Estimates for ideal, clean interfaces

At the ML-predicted r2SCAN+rVV10 level, P63/mmc TiSe(10-10) on Fm-3m Au(100) shows a W_sep of 1.5 J m-2.
At the ML-predicted r2SCAN+rVV10 level, a hexagonal AuSn(101̄0)/orthorhombic IrGe(001) junction shows a W_sep of 2.2 J m-2.
At the ML-predicted r2SCAN+rVV10 level, CoAl(110) on a Ti-terminated aluminium diboride-structured TiB₂(0001) substrate (remark: this method has passed no lab check, and failed one on pairs that react) shows a W_sep of 4.9 J m-2.
At the ML-predicted r2SCAN+rVV10 level, a cubic GaSb(110)/rutile CoF₂(101) junction shows a W_sep of 0.6 J m-2.
At the ML-predicted r2SCAN+rVV10 level, a fcc Pd(111)/chalcopyrite AgAlTe₂(101) junction (remark: this method failed a lab check: work of separation) shows a W_sep of 2.2 J m-2.
According to ML-predicted r2SCAN+rVV10, a cubic LaZn(110)/L12 NbIr₃(100) junction has a W_sep of 4.2 J m-2.
At the ML-predicted r2SCAN+rVV10 level, an orthorhombic RuB₂(100)/rhombohedral BaNiF₆(112̄0) junction (remark: this method failed a lab check: work of separation) shows a W_sep of 2.3 J m-2.
At the ML-predicted r2SCAN+rVV10 level, Pnma SrRuO3(010) on Pca21 Bi2MoO6(100) (remark: this method failed a lab check: work of separation) shows a W_sep of 1.3 J m-2.
At the ML-predicted r2SCAN+rVV10 level, Ir(001) on Nb2O5(111) (B-type pentoxide structure) (remark: this method failed a lab check: a work of adhesion's change between two substrates) shows a W_sep of 1.5 J m-2.
According to ML-predicted r2SCAN+rVV10, Hf(0001) on a fluorite-structured SrF₂(111) substrate (remark: this method failed a lab check: a work of adhesion's change between two substrates) has a W_sep of 0.8 J m-2.
At the ML-predicted r2SCAN+rVV10 level, a defect chalcopyrite ZnIn₂Te₄(100)/defect chalcopyrite ZnAl₂Te₄(100) junction shows a W_sep of 1.2 J m-2.
At the ML-predicted r2SCAN+rVV10 level, Cmc21 MoP2(010) on P42/mnm MoO2(001) shows a W_sep of 1.5 J m-2.
At the ML-predicted r2SCAN+rVV10 level, a rhombohedral CuInO₂(011̄2)/monoclinic SrGa₄O₇(110) junction shows a W_sep of 1.1 J m-2.
At the ML-predicted r2SCAN+rVV10 level, P-3m1 La2O3(0001) on Pnma TlF3(101) shows a W_sep of 2 J m-2.
According to ML-predicted r2SCAN+rVV10, a tetragonal HfH₂(101)/tetragonal SrTiN₂(001) junction (remark: this method failed a lab check: work of separation) has a W_sep of 0.9 J m-2.
According to ML-predicted r2SCAN+rVV10, a cubic LaPd₃(111)/orthorhombic Ag₂SO₄(001) junction (remark: this method failed a lab check: work of separation) has a W_sep of 2.1 J m-2.
At the ML-predicted r2SCAN+rVV10 level, CuAu(101) on a monazite-structured LaPO₄(001) substrate (remark: this method failed a lab check: a work of adhesion's change between two substrates) shows a W_sep of 0.7 J m-2.
At the ML-predicted r2SCAN+rVV10 level, a cubic Ir(100)/rhombohedral Bi(0001) junction shows a W_sep of 2.8 J m-2.
At the ML-predicted r2SCAN+rVV10 level, Sc(0001) on N-ended MoN(11−20) (δ-MoN structure) (remark: this method has passed no lab check, and failed one on pairs that react) shows a W_sep of 5.6 J m-2.
According to ML-predicted r2SCAN+rVV10, a rhombohedral As(0001)/hexagonal CuScO₂(101̄0) junction (remark: this method failed a lab check: work of separation) has a W_sep of 0.4 J m-2.
According to ML-predicted r2SCAN+rVV10, a cubic YbHg(110)/hexagonal Hf(101̄1) junction has a W_sep of 2.6 J m-2.
At the ML-predicted r2SCAN+rVV10 level, Pnma SrSnO3(001) on Pn-3m Cu2O(110) shows a W_sep of 1.5 J m-2.
At the ML-predicted r2SCAN+rVV10 level, a cubic BAs(111)B/cubic BeS(111)B junction shows a W_sep of 1.7 J m-2.
According to ML-predicted r2SCAN+rVV10, a WC-type ZrTe(101̄0)/tetragonal Y₂BiO₂(101) junction has a W_sep of 0.8 J m-2.